{"formula": "ruthenium (10-11)/BaZrN2 (001) stack", "xc": "ML-r²SCAN+rVV10", "remark": "this method failed a lab check", "separation work [J/m2]": 1.5}
{"formula": "Rb2Mg9Te2Se6O2", "sg": "Cm", "case": "Mg and Rb on each other's sites, charge: 0", "xc": "ML-r²SCAN+rVV10", "formation energy of a pair of neighbouring anti-site defects [eV]": 2.2}